{"compound": "rhombohedral SnB₂S₃", "space_group": "R-3", "method": "ML-r2SCAN meta-GGA", "G [GPa]": 13}
{"compound": "Hf2Ni on H-terminated diamond(111)", "method": "ML-r2SCAN with HSE06 band edges", "remark": "this method failed a lab check", "n-type Schottky barrier height [eV]": 4.5}